formula & symmetry & functional & average ħω_LO [meV] \\
\hline
Sb2Si3S6 & P-1 & ML-r²SCAN & 35.6 \\
SrYInO4 & P21 & ML-r²SCAN & 58.8 \\
BiGaTe & Pm, no. 6 & ML-r2SCAN+rVV10 and r2SCAN & 18.7 \\
NbO4Sm & C2/c, no. 15 & ML-r²SCAN & 65.0 \\
BaBe2F8Zn & C2/m, no. 12 & ML-r²SCAN & 38.6 \\
PS3Sc & Pnma, no. 62 & ML-r2SCAN+rVV10 and r2SCAN & 39.1 \\
BF3 & P4/mbm & ML-r²SCAN & 74.0 \\
swedenborgite (Be4NaO7Sb) & - & ML-r²SCAN & 79.7 \\
Be2N3P & Cmc2_1, no. 36 & ML-r²SCAN & 126.5 \\
Cr2O8Ti & P-3m1, no. 164 & ML-r2SCAN+rVV10 and r2SCAN & 76.5 \\
AlLu2O6Sc & P-4, no. 81 & ML-r²SCAN & 71.7 \\
Te(NO3)2 & P21/c & ML-r2SCAN+rVV10 and r2SCAN & 48.7 \\
Mg2O9Rb2Si3 & Pc, no. 7 & ML-r²SCAN & 40.6 \\
B6Ba2NiO12 & R-3c, no. 167 & ML-r²SCAN & 53.4 \\
K2Ni3S4 & P-4m2 & ML-r²SCAN & 16.3 \\
Ca4O9Sb2 & P-3c1, no. 165 & ML-r²SCAN & 68.7 \\
CaCs6F8 & R-3, no. 148 & ML-r²SCAN & 31.4 \\
BaO11Pb2TiV2 & P2_1, no. 4 & ML-r2SCAN+rVV10 and r2SCAN & 49.4 \\
Rb2AlH4 & P42/mnm & ML-r²SCAN & 53.4 \\
K6O8Xe & P-1, no. 2 & ML-r²SCAN & 34.2 \\
Ac6S12Te & R-3, no. 148 & ML-r²SCAN & 29.3 \\
Li3SbTe3 & Pna2_1, no. 33 & ML-r²SCAN & 25.9 \\
CdNb2O6 & C2/m, no. 12 & ML-r²SCAN & 68.9 \\
Mg4N12P6Te & I-43m, no. 217 & ML-r²SCAN & 90.4 \\